Machine-learning estimates, not calculations

1. monoclinic VS$_4$ (11$\bar{1}$) deposited on orthorhombic PbBr$_2$ (001): ML-predicted r2SCAN+rVV10 W$_{sep}$ 0.27 J m-2
2. monoclinic NbTe$_2$ (20$\bar{1}$) deposited on hexagonal Hf$_5$Si$_3$ (10$\bar{1}$1): ML-predicted r2SCAN+rVV10 W$_{sep}$ 1.67 J m-2
3. face-centered cubic Pt (111) deposited on orthorhombic Rb$_2$PtS$_2$ (001): ML-predicted r2SCAN+rVV10 (remark: this method failed a lab check: work of separation) W$_{sep}$ 0.74 J m-2
4. rhombohedral Bi$_3$Se$_4$ (0001) deposited on cubic ScS (100): ML-predicted r2SCAN+rVV10 W$_{sep}$ 0.94 J m-2
5. AgMg(110) on Si2N2O(010) (sinoite structure): ML-predicted r2SCAN+rVV10 (remark: this method failed its lab check) W$_{sep}$ 1.65 J m-2
6. orthorhombic Ti$_3$B$_4$ (001) deposited on orthorhombic MgB$_4$ (001): ML-predicted r2SCAN+rVV10 (remark: this method failed a lab check: work of separation) W$_{sep}$ 3.04 J m-2
7. cubic NaBr (100) deposited on cubic LiCl (100): ML-predicted r2SCAN+rVV10 W$_{sep}$ 0.2 J m-2
8. CuAu (101)/W$_5$Si$_3$ (101) interface: ML-predicted r2SCAN+rVV10 (remark: this method has passed no lab check, and failed one on pairs that react) W$_{sep}$ 3.16 J m-2